At the ML-HSEsol level, triclinic C$_{10}$H$_{10}$OS (P-1, triclinic) shows a predicted energy gap of 3.64 eV.
At the ML-DFT-HSE06 level, triclinic PaIF$_{6}$ (P-1, triclinic) shows a predicted energy gap of 3.07 eV.
According to ML-DFT-HSE06, CdCr3O(AsO4)3 (P21/m) has a predicted energy gap of 3.49 eV.
According to ML-DFT-HSE06, hexagonal SrGa$_{2}$O(BO$_{3}$)$_{2}$ (P-6, hexagonal) has a predicted energy gap of 5.61 eV.